# Approximate values from a learned model for known or invented materials (not calculations)

When triclinic Sr₆Al₃In₃Co₂O₁₈ in P-1 is calculated with ML-r2SCAN, the electron effective mass is 20.1 electron masses.
We ran ML-r2SCAN on K2Fe3PuO6 in C2/m and found that its electron effective mass is 10.3 electron masses.
When orthorhombic ZnNiO(AsO₄) in Pnma is calculated with ML-r²SCAN+U, the electron effective mass is 1.89 electron masses.
We ran ML-r2SCAN on NaMg6InO8 in Fm-3m and found that its electron effective mass is 0.36 electron masses.
We ran ML-r²SCAN+rVV10 on triclinic C₁₈H₃₀N₄S₂ in P-1 and found that its electron effective mass is 4.3 electron masses.
We ran ML-r2SCAN on orthorhombic CaTi₂O₅ in Cmcm and found that its electron effective mass is 1.95 electron masses.
We ran ML-r²SCAN+rVV10 on trigonal Ta₃SI₃H₄ in P3m1 and found that its electron effective mass is 0.95 electron masses.
When TlRhO2 in Ima2 is calculated with ML-r2SCAN, the electron effective mass is 0.86 electron masses.
We ran ML-r2SCAN on monoclinic K₃Pb(AsO₄)₂ in C2/m and found that its electron effective mass is 2.33 electron masses.
When Au2BiGaO6 in C2/c is calculated with ML-r2SCAN, the electron effective mass is 1.14 electron masses.
When monoclinic CuAsO₄ in C2 is calculated with ML-r²SCAN+U+rVV10, the electron effective mass is 4.0 electron masses.
When monoclinic C₆H₁₃FO₅ in P2₁ is calculated with ML-r²SCAN+rVV10, the electron effective mass is 4.9 electron masses.